About these data: all values are estimated by a machine-learned model of the named method and are neither calculated nor measured. Some random noise has been added.

Property: neutral binding energy (referenced to the two isolated neutral defects, positive if pairing is favoured); system: the nearest-neighbour pair of a single Se atom replacing N and vanadium at a site normally held by B in cubic BN; ML-predicted HSE06 value: -0.4 eV.
For cubic BN with one Na atom in place of a host B atom sitting right next to the Br_N substitutional defect (remark: all defects neutral), the defect-pair binding energy at the ML-predicted HSE06 level of theory is 5.61 eV.
Q: What is the ML-predicted HSE06 defect binding energy (pair and separate parts all uncharged, positive means bound) for a pair of adjacent defects in SrTiO3 comprising Be substituting for Ti and a vacant Ti site? A: 0.0 eV.
When the centre in AlAs resulting from the capture of the F_i defect by a vacancy left by a missing As atom is treated with ML-predicted HSE06, the pairing energy (isolated neutral defects minus neutral pair, positive if bound) is 3.83 eV.
The pairwise binding energy that ML-predicted HSE06 assigns to CeO2 (Fm-3m) containing Cl substituting for O and the Ca_Ce substitutional defect as nearest neighbours (remark: all defects neutral) is about 3.6 eV.
The entry for a pair of adjacent defects in rhombohedral LaAlO3 comprising one Ba atom in place of a host Al atom and an interstitial Zr atom (remark: all defects neutral) records the ML-predicted HSE06 pair binding energy as 5.5 eV.
According to ML-predicted HSE06, the defect-defect binding energy for a complex of substitutional C on the Ga site and a single Sb atom replacing N at nearest-neighbour separation in wurtzite GaN (remark: all defects neutral) equals about 1.8 eV.
ML-predicted HSE06 | the first-neighbour pair formed by the Cd_Hf substitutional defect and an empty O lattice site in polar orthorhombic HfO2 | defect-pair binding energy (all species neutral, positive for attraction) | 5.7 eV
